Approximate values: calculated results with some random noise added.

Estimated valence band offset of MgTe with respect to ZrO2 for tetragonal ZrO2(001) covered by hexagonal MgTe(11-20) (approximate r²SCAN+rVV10 with HSE06 band edges): 3.44 eV.
With the approximate r²SCAN with HSE06 band edges functional, the hole injection barrier for a ZrN/GaAs(110) Schottky contact (remark: this method failed a lab check: a barrier's change between two contacts on one III–V crystal; this method failed a lab check: a barrier's change between two nitrides or other such compounds on Si or Ge) works out to about 0.80 eV.
We consider the Al0.25Ga0.75N/GaN(0001) interface, for which the approximate DFT (r2SCAN) conduction band offset of Al0.25Ga0.75N with respect to GaN is 0.3 eV.
Result for tetragonal PtS(100) covered by rhombohedral CrGeTe3(0001), approximate r²SCAN+rVV10 with HSE06 band edges level, valence band offset of CrGeTe3 with respect to PtS: 0.21 eV.
For interstitial Ta (Ta_i) diffusion in cubic gallium(III) phosphide (F-43m, zinc-blende, neutral charge state, unpaired electrons: 1) (remark: The search reached its limit of time before it had tried every likely hop, so a lower path is likelier than usual; If the spin changes on the way, to 3 unpaired electrons, the barrier in r2SCAN could be as low as 1.66 eV; If the spin changes on the way, to 3 unpaired electrons, the barrier in HSE06 could be as low as 1.70 eV), the 3D migration barrier at the approximate DFT (r2SCAN) level of theory is 2.11 eV.
For the energy at the top of the highest solute-atom jump for V_O-mediated C_O diffusion in hexagonal beryllia (P63mc, wurtzite, 2- charge state) (remark: At the highest saddle the closed shell isn't the lowest electronic state), the approximate DFT (r2SCAN) value is 5.41 eV.
Density functional theory with approximate hybrid DFT (HSE06) puts the metastable double acceptor level (−/2−) below E_c for a N-on-O substitution complexed with a Ga-on-Hf substitution (N_O–Ga_Hf) in monoclinic HZO (Pc, an ordered alloy) at about 3.1 eV.
According to approximate DFT (r2SCAN), the minimum energy found with respect to the nearest pair for charge +1 and defect–defect distance 3.74 Å for Al on Ga's site next to S on N's site in wurtzite GaN (P63mc) equals -0.2 eV.
Based on approximate hybrid DFT (HSE06), the donor level (+/0) below E_c for interstitial N next to interstitial N in wurtzite GaN (P63mc) is estimated at 0.5 eV.
Evaluating the solute energy relative to the main interface site (Si site, third atomic layer on the Si side) for a substitutional Se impurity (Ge or Si site) at the Si0.75Ge0.25-on-Si(001) interface (1.69×10¹⁴ per cm²) (remark: the alloy is an ordered stand-in) with approximate DFT (r2SCAN) gives 0.01 eV.
In this work, the energy change on segregation from the bulk for the Se-doped a-Ti0.50Si0.50/Si contact (sample 24, dopant on Si site 12 in the film, coordination 5 Ti + 3 Si) at the approximate r²SCAN (VASP, relaxed) level is about -1.0 eV.
